Formula & Symmetry & Case & Method & Remark & Result \\
\hline
Ag4RuY5 & No. 123 & - & ML-r2SCAN meta-GGA & - & ΔH_f -0.33 eV atom⁻¹ \\
Cs3F7Np & No. 8 & - & ML-r2SCAN meta-GGA & - & ΔH_f -3.49 eV atom⁻¹ \\
CoIrSb6 & No. 12 & - & ML-r2SCAN+rVV10 & - & Drude plasma frequency 0.80 eV \\
largely disordered NiPb on amorphous ZrO2 with 4.5 O/nm² between them & - & - & ML-r2SCAN meta-GGA & a learned potential made the glass; this method failed a lab check & effective workfunction Φ_eff 4.62 eV \\
CaCr4N4 & I4/m & neutral N vacancy, N-rich & ML-r2SCAN meta-GGA & - & formation energy E_f 2.40 eV \\
O5RaSrTb2 & No. 71 & - & ML-r2SCAN+U & without LO-TO splitting & ω_max(Γ) 632 cm⁻¹ \\
iodosyl sulfate (SI2O6) & No. 15 & N_O & ML-r2SCAN+rVV10 with HSE06 band edges & further charges may be stable & charge-state transition level (+1/0) referenced to the VBM 0.50 eV \\
LaSc0.25Al0.75O3/LaGaO3 heterojunction, (001) orientation, at the in-plane lattice constant of NdGaO3 & - & - & an ML model of a dielectric-dependent hybrid + SOC & this method failed a lab check & valence band offset (first layer relative to the second layer) 0.09 eV \\